Surrogate-model predictions

Crystal, Theory, Work of separation [J/m²]
YSb(100) on top of HfRu(100), ML-predicted r2SCAN+rVV10, 2.72